NbPtSi on 3C-SiC(001)
functional: ML-r2SCAN with HSE06 band edges
remark: this method failed a lab check
electron barrier: 0.56 eV

SnNbO4 (P-1, no. 2)
functional: ML-r2SCAN
formation energy: -2.36 eV per atom